Estimates from a network trained on simulations for possibly hypothetical materials:

ZnSe/Zn0.4375Mg0.5625S0.6875Te0.3125 (substrate: Ge(110)) by ML-HSE06+SOC (remark: this method failed a lab check) => electron barrier from the first layer into the second 0.34 eV
AlAs1−xPx (x = 0.3125)/In0.5Al0.25Ga0.25As0.25P0.75 (substrate: In0.1875Al0.8125P(001)) by ML-HSE06+SOC (remark: this method failed a lab check) => electron barrier from the first layer into the second 0.27 eV